Properties predicted by machine learning for materials that may not exist:

ScHf6TaGe16 in P1, (010) surface | ML-RPBE | adsorption energy of H by RPBE: 0.00 eV
Tl2Si2O5 in Fm-3m, (110) slab | ML-r²SCAN | adsorption energy of CH3 by r2SCAN: 1.14 eV